ruthenium aluminum chloride (RuAlCl6) (C2, #5) / ML-r2SCAN+U+rVV10 / effective mass of holes: 6 m_0
CaCoO6Po (C2, #5) / ML-r2SCAN+U / effective mass of holes: 8 m_0
C7H13BGa3NTi (P2_1, #4) / ML-r2SCAN+rVV10 / effective mass of holes: 5 m_0
C6H14ClNO5 (P2_1, #4) / ML-r2SCAN+rVV10 / effective mass of holes: 14 m_0
Ba3In2O16P4 (P2_1/c, #14) / ML-r2SCAN meta-GGA / effective mass of holes: 14 m_0
sodium tantalum chloride (P2_1/c, #14) / ML-r2SCAN+rVV10 / effective mass of holes: 6 m_0
SiH26PdC24BrCl (P-1) / ML-r2SCAN+rVV10 / effective mass of holes: 12 m_0
magnesium aluminum mercury telluride (Mg2Al2Hg7Te12) (Fmm2, #42) / ML-r2SCAN+rVV10 / effective mass of holes: 0.6 m_0